According to ML-HSE06 + SOC, InP/Ga₀.₅Al₀.₅As, pseudomorphic on GaAs(001) (remark: this method failed a lab check) has a VBO (first layer relative to the second layer) of -0.02 eV.

According to ML-r2SCAN+rVV10, amorphous Sb8Se80Te12 (remark: a learned potential made the glass) has a mass density of 4.66 g/cm³.

According to ML-r2SCAN with HSE06 band edges, Ca on Ge's site in Ag2CaGeS4 (Pmn21) (in the growth that favours it most) (remark: further charges may be stable) has a midgap formation energy of 2.08 eV.

According to ML-r2SCAN, Sr₂Hf₂U₄ZnAg₃O₂₄ (P2₁2₁2₁) has a mh* of 8.7 mₑ.

According to ML-r2SCAN+rVV10 with HSE06 band edges, Fm-3m K2O(111) on Immm LiC(011) has a VBO (film relative to the substrate) of 2.30 eV.

At the ML-r2SCAN level, the Zr₂SnO₆(101̄1) surface (P3̄1m) shows an energy of adsorption of CO (r²SCAN meta-GGA) of -0.65 eV.

At the ML-r2SCAN+rVV10 level, C₄H₄N₆S₂ (C2/c) shows a formation energy of 0.10 eV atom⁻¹.

According to ML-r2SCAN+D4, the Y₂AgAuF₁₀(110) surface (Pbam) has an ionisation energy of 7.28 eV.

According to ML-r2SCAN with HSE06's shift, melt-quenched amorphous In₀.₅₂Hf₀.₃₉Zn₀.₀₉O₁.₆₅ (remark: a learned potential made the glass; this method failed a lab check) has an estimated optical band gap (Tauc) of 3.22 eV.

According to ML-r2SCAN, La9InAl2 (P-31m) has a shear modulus μ of 18.8 GPa.

According to ML-r2SCAN, hydrogen in iridium at 900 K has a ΔG_seg (bulk → GB) of -0.53 eV.

At the ML-r2SCAN+rVV10 level, the ruthenium diboride-structured RuB₂(110)–Ce(001) interface (remark: this method failed a lab check) shows a reversible work per unit area to separate the interface into two free surfaces of 3.87 J m-2.

At the ML-r2SCAN with HSE06's shift level, amorphous Si71Hf29 oxynitride with 8% N (remark: a learned potential made the glass; this method failed a lab check) shows an estimated optical band gap (Tauc) of 5.46 eV.

At the ML-r2SCAN+rVV10 with HSE06 band edges level, Pd at the Cu position (Pd_Cu) in CuAsO₄ (C2/m) (remark: further charges may be stable) shows a (+1/0) level relative to the valence band maximum of 1.19 eV.

According to ML-r2SCAN+rVV10, amorphous Ni82W18 oxynitride with 41% N (remark: a learned potential made the glass) has a Young's modulus of 97 GPa.

According to ML-r2SCAN, amorphous Si63Mg27La10 oxide (remark: a learned potential made the glass) has a low-frequency dielectric constant of 7.38.